These calculated values have been blurred a little, so none is exact.

Property: (+3/0) defect level above the top of the valence band; system: a N–Zr defect pair (N_O–Zr_La) in A-type La₂O₃; approximate HSE06 hybrid DFT value: 2.00 eV.
With exchange and correlation described by approximate HSE06 hybrid DFT, the metastable (+1/0) defect level below the bottom of the conduction band for a Hf–vacancy defect pair (Hf_Ge–V_O) in alpha-quartz GeO₂ (P3₁21, No. 152) is 2.25 eV.
In the approximate r2SCAN meta-GGA description of Fe migration by the vacancy mechanism in YOF (R-3m, rhombohedral, on Y's site, paired with a vacancy of Y, charge -3, unpaired electrons: 5), the upper limit of the migration energy for three-dimensional diffusion is 3.93 eV.
Note on an In–Se defect pair (In_Si–Se_Si) in c-Si: ΔE relative to the closest pair (lowest found, q = +1, d = 4.52 Å) with approximate r2SCAN meta-GGA is about 1.19 eV.
The value we adopt for the approximate HSE06 hybrid DFT complex binding energy (energy released on pairing) for Fermi energy at mid-gap of a C–C defect pair (Cᵢ–Cᵢ) in 4H-SiC is 5.76 eV.
If you need the metastable (+2/+1) defect level below the bottom of the conduction band for an O–vacancy defect pair (O_N–V_N) in β-Si₃N₄, approximate HSE06 hybrid DFT gives 3.26 eV.
Density functional theory with approximate r2SCAN+rVV10 with HSE06 band edges puts the band offset CBM(PbSe) − CBM(RbCl) for cubic PbSe(100) on a cubic RbCl(100) substrate at -2.93 eV.
System: Si₀.₅Ge₀.₅ contacted by an amorphous Ti₀.₃₃(Si,Ge)0.67 film containing indium on germanium site 6 (adjacent to 3 Ti, 1 Ge and 2 Si, sample 3); functional: approximate HSE06 + spin-orbit coupling; impurity segregation energy from the bulk: -0.93 eV.
The approximate r2SCAN meta-GGA prediction for the (+6/+5) defect level above the top of the valence band of a N–P defect pair (N_O–P_Si) in zircon-type ZrSiO₄ (remark: N_O–P_Si(+6) may not be converged; N_O–P_Si(+5) may not be converged; the host may rearrange around N_O–P_Si(+5)) is -0.20 eV.
Within approximate r2SCAN meta-GGA, the energy of the highest-lying transition state in which the impurity atom moves for diffusion of the F_O-V_O complex in zircon-type HfSiO₄ (triply positive) (remark: The guest and the vacancy have formal charges of one sign, so they may repel, and be kept together only by the definition; The r2SCAN search in 324 sites also met a path whose top is at only about 1.7 eV) comes to 2.36 eV.
This section concerns P-1 HfZrO4(001) [baddeleyite (001)] on P3121 AlPO4(10-10), whose band offset CBM(HfZrO₄) − CBM(AlPO₄) in approximate r2SCAN+rVV10 with HSE06 band edges is about 0.7 eV.
In this work, the barrier height Φ_Bn for Pm-3m TaIr3(110) on Fm-3m Tl2PtCl6(110) (remark: this method failed a lab check: a barrier's change between two metals on one substrate) at the approximate r2SCAN+rVV10 with HSE06 band edges level is -0.12 eV.
